Surrogate-model predictions for real and hypothetical materials

compound  space group  system  functional  remark  result
monoclinic Li$_{2}$BiInS$_{4}$  No. 13  -  ML-DFT-r2SCAN  -  electronic permittivity by r2SCAN 8
film of PdTe(10$\bar{1}$0) on Y$_{2}$Ti$_{2}$O$_{7}$(110)  -  -  ML-r2SCAN+rVV10 with HSE06 band edges  this method failed a lab check  electron barrier 1.7 eV
orthorhombic Pt$_{3}$Ge$_{5}$  No. 63  Ge vacancy migration, path: the easiest  ML-r2SCAN on a learned potential's paths  -  migration barrier 0.8 eV
monoclinic RbTlB$_{2}$Br$_{8}$  No. 11  -  ML-r2SCAN and r2SCAN+rVV10  -  static dielectric constant 7